Estimates, from a fitted model

Columns: ML-estimated band gap [eV]; ML-estimated formation enthalpy [eV/atom]
Sm4S3O4: 2.61, -3.16
Ge3P2: 0.94, -0.10
Tb2TiMnO6: 2.02, -3.37
SiO1.92S0.08: 7.71, -3.07
Ca3Al0.06In0.94P3 [Pnma]: 1.60, -1.11
Fe3B(SO)3: 1.35, -1.25
TiSbRh [F-43m]: 1.47, -0.88
Te9.95Ga6PbSe0.05: 1.04, -0.48